ML-r2SCAN predicts that a crystalline Nb3Ru gate on SiO2 (remark: a learned potential made the glass; this method failed a lab check) has an effective work function of 4.1 eV.